According to ML-r2SCAN+rVV10, a VS2 contact to 1L MoTe2 has a unrelaxed work of separation of 0.4 J/m². According to ML-HSE06, a Cr dopant on an As site (Cr_{As}) in rhombohedral Ba3As14 [R-3m] (remark: further charges may be stable) has a transition level above valence band (+1/0) of 0.2 eV.